Properties predicted by machine learning for possibly hypothetical materials (not calculations)

We ran ML-r2SCAN on a Mg₃Zr₂O₇(101) slab (I4/mmm) and found that its predicted E_g,surf is 3.34 eV. When a LiGa₆Si(110) slab (Cmc2₁) is calculated with ML-r2SCAN, the predicted E_g,surf is 0.69 eV. We ran ML-r2SCAN on a La₃NbO₇(100) slab (Cmcm) and found that its predicted E_g,surf is 2.99 eV. We ran ML-r2SCAN+rVV10 on a Hf(SeO₄)₂(112) slab (C2/m) and found that its predicted E_g,surf is 3.82 eV. We ran ML-r2SCAN on a Pb₂BiVO₆(110) slab (Fm3̄m) and found that its predicted E_g,surf is 1.98 eV. We ran ML-r2SCAN+rVV10 on the (13-1) surface of Li6PS5I (Cc) and found that its predicted E_g,surf is 2.64 eV. We ran ML-r2SCAN on the (101̄0) face of digallium triselenide (Ga₂Se₃) (P6₁) and found that its predicted E_g,surf is 1.62 eV. We ran ML-r2SCAN+rVV10 on a Na₃AuO(100) slab (Pm3̄m) and found that its predicted E_g,surf is 0.71 eV. When a K₃Tb(PO₄)₂(101̄) slab (P2₁/m) is calculated with ML-r2SCAN (remark: 4f levels left out), the predicted E_g,surf is 4.68 eV. When an AlSe₂(001) slab (C2/m) is calculated with ML-r2SCAN+rVV10, the predicted E_g,surf is 1.06 eV. We ran ML-r2SCAN on a BaSrV₂O₇(100) slab (Pnma) and found that its predicted E_g,surf is 2.94 eV. When the (001) surface of CsBiMgSe3 (P21/m) is calculated with ML-r2SCAN, the predicted E_g,surf is 1.87 eV. When the (111) surface of CaZrF6 (Cmme) is calculated with ML-r2SCAN, the predicted E_g,surf is 6.83 eV. When a SrV₄O₉(101̄) slab (P2/c) is calculated with ML-r2SCAN+U, the predicted E_g,surf is 1.02 eV. We ran ML-r2SCAN+U on an YMnGeO₅(001) slab (C2/c) and found that its predicted E_g,surf is 1.53 eV. When the (111) face of cadmium orthogermanate (Cd₂GeO₄) (Fddd) is calculated with ML-r2SCAN, the predicted E_g,surf is 1.54 eV. When a Rh₂Ge₃Se₃(101̄4) slab (R3̄) is calculated with ML-r2SCAN, the predicted E_g,surf is 0.11 eV. We ran ML-r2SCAN+rVV10 on the (210) face of dipotassium tritelluride (K₂Te₃) (Pnma) and found that its predicted E_g,surf is 0.84 eV. When a Sr₄OS₃(201) slab (C2/m) is calculated with ML-r2SCAN+rVV10, the predicted E_g,surf is 2.61 eV. When a Ge₃Mo₂O₉(001) slab (P1̄) is calculated with ML-r2SCAN, the predicted E_g,surf is 1.54 eV. When a Ni₄U₂O₉(001) slab (C2/c) is calculated with ML-r2SCAN+U, the predicted E_g,surf is 1.35 eV. When the (0001) face of magnesium metatitanate (MgTiO₃) (R3̄) is calculated with ML-r2SCAN+U, the predicted E_g,surf is 4.02 eV. When a MgCuSi₄O₁₀(001) slab (P4/ncc) is calculated with ML-r2SCAN, the predicted E_g,surf is 1.92 eV. When the (001) surface of Sc2O3 (C2/m) is calculated with ML-r2SCAN, the predicted E_g,surf is 4.05 eV.